Q: What does ML-r²SCAN with HSE06's shift give for amorphous Ti57Y26Ba17 oxide (remark: a learned potential made the glass; this method failed a lab check)?
A: The predicted Tauc gap is 4.45 eV.

Q: What does ML-r²SCAN with HSE06's shift give for amorphous Sc52Si48 oxide (remark: a learned potential made the glass; this method failed a lab check)?
A: The predicted Tauc gap is 5.93 eV.

Q: What does ML-r²SCAN with HSE06's shift give for amorphous Hf47Nb29Zr24 oxynitride with 38% N (remark: a learned potential made the glass; this method failed a lab check)?
A: The predicted Tauc gap is 3.11 eV.

Q: What does ML-r²SCAN with HSE06's shift give for La-Mg-Si-Ti-O glass (cation ratio La:Mg:Si:Ti = 49:35:8:8) (remark: a learned potential made the glass; this method failed a lab check)?
A: The predicted Tauc gap is 4.77 eV.

Task: estimate the ML-r²SCAN with HSE06's shift result for arsenic-selenium glass (29 at.% As and 71 at.% Se) (remark: a learned potential made the glass; this method failed a lab check).
Answer: predicted Tauc gap 1.55 eV

Task: estimate the ML-r²SCAN with HSE06's shift result for Bi-doped SiO$_{2}$ glass (7 cation % Bi) (remark: a learned potential made the glass; this method failed a lab check).
Answer: predicted Tauc gap 5.84 eV

Q: What does ML-r²SCAN with HSE06's shift give for Ta-Ba-Ti-La-O glass (cation ratio Ta:Ba:Ti:La = 73:15:9:3) (remark: a learned potential made the glass; this method failed a lab check)?
A: The predicted Tauc gap is 4.59 eV.

Task: estimate the ML-r²SCAN with HSE06's shift result for Hf-Al-Zr-Si-O glass (cation ratio Hf:Al:Zr:Si = 52:32:13:3) (remark: a learned potential made the glass; this method failed a lab check).
Answer: predicted Tauc gap 5.51 eV

Task: estimate the ML-r²SCAN with HSE06's shift result for Te-Mg-O glass (cation ratio Te:Mg = 75:25) (remark: a learned potential made the glass; this method failed a lab check).
Answer: predicted Tauc gap 3.72 eV

Q: What does ML-r²SCAN with HSE06's shift give for amorphous Ge15Si8S53Te24 (remark: a learned potential made the glass; this method failed a lab check)?
A: The predicted Tauc gap is 1.23 eV.

Q: What does ML-r²SCAN with HSE06's shift give for amorphous Si64Ir27K9 oxynitride with 11% N (remark: a learned potential made the glass; this method failed a lab check)?
A: The predicted Tauc gap is 4.22 eV.

Task: estimate the ML-r²SCAN with HSE06's shift result for arsenic-antimony-tellurium-sulfur glass (40 at.% As, 16 at.% Sb, 21 at.% Te and 23 at.% S) (remark: a learned potential made the glass; this method failed a lab check).
Answer: predicted Tauc gap 0.94 eV

Q: What does ML-r²SCAN with HSE06's shift give for germanium-tellurium-selenium glass (20 at.% Ge, 23 at.% Te and 57 at.% Se) (remark: a learned potential made the glass; this method failed a lab check)?
A: The predicted Tauc gap is 1.25 eV.

Q: What does ML-r²SCAN with HSE06's shift give for amorphous Ta83Sr17 oxide (remark: a learned potential made the glass; this method failed a lab check)?
A: The predicted Tauc gap is 4.72 eV.

Task: estimate the ML-r²SCAN with HSE06's shift result for Al-Y-Hf-O glass (cation ratio Al:Y:Hf = 43:39:18) (remark: a learned potential made the glass; this method failed a lab check).
Answer: predicted Tauc gap 5.74 eV

Q: What does ML-r²SCAN with HSE06's shift give for germanium-phosphorus-selenium glass (19 at.% Ge, 21 at.% P and 60 at.% Se) (remark: a learned potential made the glass; this method failed a lab check)?
A: The predicted Tauc gap is 1.66 eV.

Q: What does ML-r²SCAN with HSE06's shift give for Bi-Ba-W-O glass (cation ratio Bi:Ba:W = 50:37:13) (remark: a learned potential made the glass; this method failed a lab check)?
A: The predicted Tauc gap is 3.43 eV.

Q: What does ML-r²SCAN with HSE06's shift give for boron-tellurium-selenium glass (12 at.% B, 16 at.% Te and 72 at.% Se) (remark: a learned potential made the glass; this method failed a lab check)?
A: The predicted Tauc gap is 1.22 eV.

Task: estimate the ML-r²SCAN with HSE06's shift result for germanium-phosphorus-selenium glass (31 at.% Ge, 47 at.% P and 22 at.% Se) (remark: a learned potential made the glass; this method failed a lab check).
Answer: predicted Tauc gap 0.95 eV

Task: estimate the ML-r²SCAN with HSE06's shift result for Si-Ba-Ca-O glass (cation ratio Si:Ba:Ca = 75:13:12) (remark: a learned potential made the glass; this method failed a lab check).
Answer: predicted Tauc gap 6.52 eV

Q: What does ML-r²SCAN with HSE06's shift give for amorphous Si80Ca14Al6 oxide (remark: a learned potential made the glass; this method failed a lab check)?
A: The predicted Tauc gap is 7.00 eV.

Task: estimate the ML-r²SCAN with HSE06's shift result for amorphous Ba39Sn16Te40Se5 (remark: a learned potential made the glass; this method failed a lab check).
Answer: predicted Tauc gap 1.57 eV

Task: estimate the ML-r²SCAN with HSE06's shift result for amorphous Ti67Al22Zr11 oxide (remark: a learned potential made the glass; this method failed a lab check).
Answer: predicted Tauc gap 4.11 eV

Q: What does ML-r²SCAN with HSE06's shift give for Hf$_{16.9}$Zr$_{10.4}$La$_{8.8}$Ta$_{4}$O$_{24}$N$_{35.9}$ glass (remark: a learned potential made the glass; this method failed a lab check)?
A: The predicted Tauc gap is 2.98 eV.

Q: What does ML-r²SCAN with HSE06's shift give for Si$_{27}$Ba$_{13.9}$O$_{41.4}$N$_{17.7}$ glass (remark: a learned potential made the glass; this method failed a lab check)?
A: The predicted Tauc gap is 4.79 eV.

Task: estimate the ML-r²SCAN with HSE06's shift result for germanium-arsenic-selenium glass (29 at.% Ge, 14 at.% As and 57 at.% Se) (remark: a learned potential made the glass; this method failed a lab check).
Answer: predicted Tauc gap 1.41 eV

Q: What does ML-r²SCAN with HSE06's shift give for amorphous Si81Ge19 oxide (remark: a learned potential made the glass; this method failed a lab check)?
A: The predicted Tauc gap is 6.22 eV.

Task: estimate the ML-r²SCAN with HSE06's shift result for P/Mg-doped SiO$_{2}$ glass (16 cation % P and 8 cation % Mg) (remark: a learned potential made the glass; this method failed a lab check).
Answer: predicted Tauc gap 7.47 eV

Q: What does ML-r²SCAN with HSE06's shift give for Al-doped SrO glass (9 cation % Al) (remark: a learned potential made the glass; this method failed a lab check)?
A: The predicted Tauc gap is 3.78 eV.

Q: What does ML-r²SCAN with HSE06's shift give for La-Ta-Al-O glass (cation ratio La:Ta:Al = 68:28:4) (remark: a learned potential made the glass; this method failed a lab check)?
A: The predicted Tauc gap is 5.14 eV.

Task: estimate the ML-r²SCAN with HSE06's shift result for Zn$_{18}$Hf$_{17.2}$Si$_{8.8}$O$_{28}$N$_{28}$ glass (remark: a learned potential made the glass; this method failed a lab check).
Answer: predicted Tauc gap 3.37 eV

Q: What does ML-r²SCAN with HSE06's shift give for amorphous Si80Al20 oxynitride with 49% N (remark: a learned potential made the glass; this method failed a lab check)?
A: The predicted Tauc gap is 5.22 eV.